amorphous aluminum silicon oxynitride (Si/(Al+Si) = 0.49, N/(N+O) = 0.35) by ML-HSE06 (remark: a learned potential made the glass) → estimated gap with tail states 4.36 eV
amorphous Ge₀.₀₆As₀.₁₄Te₀.₂₈Se₀.₅₂ by ML-r²SCAN+D3 (remark: a learned potential made the glass) → estimated gap without tail states 1.31 eV
amorphous Y58Mn24Si18 oxide by ML-HSE06 (remark: a learned potential made the glass) → estimated gap with tail states 4.29 eV
amorphous silicon aluminum scandium titanium oxynitride (Al/(Si+Al+Sc+Ti) = 0.2, Sc/(Si+Al+Sc+Ti) = 0.19, Ti/(Si+Al+Sc+Ti) = 0.13, N/(N+O) = 0.25) by ML-r2SCAN (remark: a learned potential made the glass) → estimated gap with tail states 2.38 eV
amorphous La₀.₆₃Sc₀.₂₁Si₀.₁₆O₁.₅₈ by ML-r2SCAN (remark: a learned potential made the glass) → estimated gap with tail states 4.10 eV
amorphous Ta₀.₃₂Al₀.₃La₀.₂₄Si₀.₁₄O₁.₈₉ by ML-HSE06 (remark: a learned potential made the glass) → estimated gap with tail states 5.24 eV
a-Al₀.₃₈Mg₀.₃₁Si₀.₁₇Sc₀.₁₄Ox by ML-r2SCAN (remark: a learned potential made the glass) → estimated gap with tail states 4.15 eV
amorphous Ge₀.₉₇Sr₀.₀₃O₁.₉₇ by ML-r2SCAN (remark: a learned potential made the glass) → estimated gap with tail states 3.65 eV
amorphous Al72Si28 oxynitride with 36% N by ML-HSE06 (remark: a learned potential made the glass) → estimated gap with tail states 4.14 eV
amorphous Sr₀.₅₁Zr₀.₃₅Si₀.₁Ti₀.₀₄O₁.₄₉ by ML-HSE06 (remark: a learned potential made the glass) → estimated gap with tail states 4.80 eV
amorphous Si93Mg7 oxynitride with 17% N by ML-HSE06 (remark: a learned potential made the glass) → estimated gap with tail states 4.94 eV
amorphous Si₀.₇₂Ti₀.₂₈O₂ by ML-r2SCAN (remark: a learned potential made the glass) → estimated gap with tail states 3.57 eV
amorphous silicon yttrium scandium oxynitride (Y/(Si+Y+Sc) = 0.29, Sc/(Si+Y+Sc) = 0.07, N/(N+O) = 0.27) by ML-r2SCAN (remark: a learned potential made the glass) → estimated gap with tail states 3.58 eV
amorphous tantalum silicon oxynitride (Si/(Ta+Si) = 0.39, N/(N+O) = 0.37) by ML-r2SCAN (remark: a learned potential made the glass) → estimated gap with tail states 2.39 eV
amorphous Mg₀.₇₄Sc₀.₂₆O₁.₁₃ by ML-HSE06 (remark: a learned potential made the glass) → estimated gap with tail states 4.61 eV
amorphous Si58La24Ta18 oxynitride with 10% N by ML-HSE06 (remark: a learned potential made the glass) → estimated gap with tail states 4.58 eV